Neural-network predictions for materials that may not exist (not simulated directly):

crystal & symmetry & case & method & remark & result \\
\hline
amorphous Ti47Al30La23 oxide & - & - & ML-r2SCAN+rVV10 & a learned potential made the glass & formation energy per atom -3.44 eV atom⁻¹ \\
monoclinic CsRbTe3O3 & C2 & - & ML-r2SCAN+U & - & K0 13.4 GPa \\
rhombohedral Ra6TmAc(BO3)6 & R-3 & - & ML-r²SCAN & - & formation energy from the elements -3.11 eV atom⁻¹ \\
interface between Bi(0001) and Y2O3(110) (bixbyite type) & - & - & ML-r2SCAN+rVV10 & this method failed a lab check & work of separation 0.46 J/m² \\
orthorhombic SrTi6Si2F14 & Amm2 & - & ML-r²SCAN & - & formation energy from the elements -3.14 eV atom⁻¹ \\
orthorhombic ordered In0.5Al0.5N & Pmc21 & interstitial Zn atom (Zn_i), Δμ at the growth limit of lowest defect ΔHf & ML-r2SCAN with HSE06 band edges & further charges may be stable & ΔHf (EF = E_VBM + Eg/2) 2.63 eV \\
palladium containing dissolved rhodium at 600 kelvin & - & - & ML-r²SCAN & - & free energy of solute segregation to grain boundaries -0.11 eV \\
monoclinic C9H13NO2S & P21 & - & ML-r²SCAN & - & K0 10.7 GPa \\
monoclinic KCeSiTe4 & P21 & - & ML-r2SCAN+rVV10 & - & estimated bandgap 0.84 eV \\
In0.6875Ga0.3125As0.8125P0.1875–Zn0.6875Mg0.3125S0.5625Se0.4375 heterointerface on InP(001) & - & - & ML-HSE06 + SOC & this method failed a lab check & band offset VBM(In0.6875Ga0.3125As0.8125P0.1875) − VBM(Zn0.6875Mg0.3125S0.5625Se0.4375) 1.14 eV \\
bilayer AgCSO3F3 & - & - & ML-r2SCAN+rVV10 & this method failed a lab check & work of separation 0.147 J/m² \\
bilayer YSbI & - & - & ML-r2SCAN+rVV10 & this method failed a lab check & work of separation 0.243 J/m² \\